| Formula | Symmetry | Functional | Mean linear thermal expansion coefficient at room temperature from r2SCAN [×10⁻⁶ K⁻¹] |
|---|---|---|---|
| Ta7TiRh8 | #63 | ML-r²SCAN, quasi-harmonic to first order | 7.4 |